amorphous Si0.9La0.07Al0.03O1.442N0.338; ML-HSE06 (remark: a learned potential made the glass); estimated bandgap with tail states 4.74 eV
amorphous Y0.54Si0.3La0.16O1.2N0.3; ML-HSE06 (remark: a learned potential made the glass); estimated bandgap with tail states 4.19 eV
amorphous 62SrO–12.9Ta2O5–21.1SiO2–4.1Y2O3 (mol%); ML-r2SCAN (remark: a learned potential made the glass); estimated bandgap with tail states 4.03 eV
amorphous La0.49Ga0.42Al0.09O0.896N0.403; ML-HSE06 (remark: a learned potential made the glass); estimated bandgap with tail states 3.48 eV